Machine-learning estimates, not calculations

| Formula | Case | Method | Binding energy (positive if they attract) (between neutral defects) [eV] |
|---|---|---|---|
| 3C-SiC | nearest-neighbor pair of a chromium interstitial and aluminum on the silicon site | surrogate HSE06 | 2.72 |